{"compound": "Rh2GeC", "space_group": "Pmmn, No. 59", "method": "ML-r2SCAN", "average interband ε₂ between 800 and 2500 nm": 21.6}
{"compound": "Ta3Mo5", "space_group": "Cmmm", "method": "ML-r2SCAN", "average interband ε₂ between 800 and 2500 nm": 35.3}
{"compound": "Ca14GeSb", "space_group": "P-6m2, No. 187", "method": "ML-r2SCAN", "average interband ε₂ between 800 and 2500 nm": 30.4}
{"compound": "V3GeH6Ru14", "space_group": "Pmn21", "method": "ML-r2SCAN", "average interband ε₂ between 800 and 2500 nm": 58.8}
{"compound": "Co2PdSn", "space_group": "Fm-3m, No. 225", "method": "ML-r2SCAN", "average interband ε₂ between 800 and 2500 nm": 18.9}
{"compound": "Nb2Pt3Ga5", "space_group": "Ibam, No. 72", "method": "ML-r2SCAN", "average interband ε₂ between 800 and 2500 nm": 32.8}
{"compound": "Au2SbFe8", "space_group": "C2/m, No. 12", "method": "ML-r²SCAN+rVV10", "average interband ε₂ between 800 and 2500 nm": 41.7}
{"compound": "CuAu8Bi2", "space_group": "C2/m, No. 12", "method": "ML-r2SCAN", "average interband ε₂ between 800 and 2500 nm": 56.9}
{"compound": "V2Ni6Rh", "space_group": "C2/m, No. 12", "method": "ML-r2SCAN", "average interband ε₂ between 800 and 2500 nm": 66.8}
{"compound": "GaRuO2", "space_group": "R-3m, No. 166", "method": "ML-r2SCAN", "average interband ε₂ between 800 and 2500 nm": 14.0}
{"compound": "Zr5MoMn4", "space_group": "C2/m", "method": "ML-r2SCAN", "average interband ε₂ between 800 and 2500 nm": 48.8}
{"compound": "Y3Al30Zn4In6Au2", "space_group": "P-1, No. 2", "method": "ML-r2SCAN", "average interband ε₂ between 800 and 2500 nm": 91.7}
{"compound": "LaPd2Te2", "space_group": "P4/nmm, No. 129", "method": "ML-r2SCAN", "average interband ε₂ between 800 and 2500 nm": 18.7}
{"compound": "NdNi9Si2", "space_group": "I41/amd, No. 141", "method": "ML-r2SCAN", "average interband ε₂ between 800 and 2500 nm": 58.3}
{"compound": "ZrTa2Mn2", "space_group": "Cmc21", "method": "ML-r2SCAN", "average interband ε₂ between 800 and 2500 nm": 48.1}
{"compound": "Zr3Cu2", "space_group": "P4/mmm, No. 123", "method": "ML-r2SCAN", "average interband ε₂ between 800 and 2500 nm": 48.2}
{"compound": "ScB4", "space_group": "P4/mbm, No. 127", "method": "ML-r2SCAN", "average interband ε₂ between 800 and 2500 nm": 26.1}
{"compound": "BaCaRhGa", "space_group": "R3m, No. 160", "method": "ML-r²SCAN+rVV10", "average interband ε₂ between 800 and 2500 nm": 28.2}
{"compound": "Y2Sc2Fe3Ni3Ge10", "space_group": "R-3m", "method": "ML-r2SCAN", "average interband ε₂ between 800 and 2500 nm": 34.0}
{"compound": "CaZn2Ga2", "space_group": "I4/mmm", "method": "ML-r2SCAN", "average interband ε₂ between 800 and 2500 nm": 15.6}
{"compound": "AcLa2V10Si6IrN2", "space_group": "Ama2, No. 40", "method": "ML-r2SCAN", "average interband ε₂ between 800 and 2500 nm": 37.2}
{"compound": "Hf2Zr2TlCSN", "space_group": "Pm", "method": "ML-r2SCAN", "average interband ε₂ between 800 and 2500 nm": 29.4}
{"compound": "ZrGa3N2P2", "space_group": "P3m1, No. 156", "method": "ML-r2SCAN", "average interband ε₂ between 800 and 2500 nm": 3.0}
{"compound": "La2PdZn2", "space_group": "C2/m, No. 12", "method": "ML-r2SCAN", "average interband ε₂ between 800 and 2500 nm": 49.4}
{"compound": "Zr2Zn11Ga2Ag4Os", "space_group": "C2/c, No. 15", "method": "ML-r2SCAN", "average interband ε₂ between 800 and 2500 nm": 43.1}
{"compound": "Ti5NbAl6", "space_group": "P4mm, No. 99", "method": "ML-r2SCAN", "average interband ε₂ between 800 and 2500 nm": 36.6}
{"compound": "CrPd12Sb3", "space_group": "P4/mmm, No. 123", "method": "ML-r2SCAN", "average interband ε₂ between 800 and 2500 nm": 49.1}
{"compound": "Ba2Pd2Bi", "space_group": "Immm", "method": "ML-r²SCAN+rVV10", "average interband ε₂ between 800 and 2500 nm": 11.0}
{"compound": "Nb6WAl", "space_group": "Pm-3, No. 200", "method": "ML-r2SCAN", "average interband ε₂ between 800 and 2500 nm": 72.9}
{"compound": "Sc2W2C3", "space_group": "C2/m, No. 12", "method": "ML-r2SCAN", "average interband ε₂ between 800 and 2500 nm": 30.5}
{"compound": "Ni2SbF8", "space_group": "C2/m, No. 12", "method": "ML-r²SCAN+rVV10", "average interband ε₂ between 800 and 2500 nm": 0.4}
{"compound": "Sr5Y3O", "space_group": "I4/mcm, No. 140", "method": "ML-r2SCAN", "average interband ε₂ between 800 and 2500 nm": 26.3}